Estimates, from a fitted model

For each compound: ML-estimated energy of formation [eV per atom]; ML-estimated Debye temperature θ_D [K]; ML-estimated isotropic shear modulus [GPa]; ML-estimated thermal conductivity [W/mK]
Rb2Hg2WS6 (rubidium mercury tungsten sulfide) -0.76 145 10.1 0.55
LaS3 (lanthanum sulfide) -1.66 282 29.2 2.18
LiWN2 (lithium tungsten nitride) -0.81 492 117 20.2
Ti2Ni2IrO8 (titanium nickel iridium oxide) -2.10 468 68 2.89
LiBrO3 -0.74 322 19.4 1.43
AgB2NO6 -1.26 294 14.9 1.51
MnTi2O6 (manganese titanium oxide) -2.79 695 103 5.9
Ag3MgNd3Rb2F16 -3.25 274 23.5 0.68
OsBi6DyCs3O14 -1.66 201 21.4 0.72
intermetallic InRu -0.06 320 73 45.7
Co0.714Mn0.306Se (cobalt manganese selenide) -0.47 229 25.2 2.51
KReS4 (potassium rhenium sulfide) -0.67 170 8.4 1.99
intermetallic Nb5Al3 -0.30 416 85 15.1
intermetallic ScNb6In5 -0.22 304 61 13.7
SiHg2S4 -0.50 189 17.5 0.72
MnCu2O4 (manganese copper oxide) -1.24 428 51 3.47
Tb2Nd4O9 (terbium neodymium oxide) -3.77 370 56 2.88
Bi6SeS10 -0.30 184 19.2 0.76
AuH (gold hydride) 0.23 160 16.8 10.5
Si2Au -0.03 321 48.5 16.2
Zn0.9Cd0.1S0.89 -1.00 323 30.4 6.1
VCsO2F2 -2.73 217 11.9 0.98
Ni0.985Fe0.015O (nickel iron oxide) -1.26 592 90 22.5
GeN (C2/m, no. 12) -0.18 426 59 48.3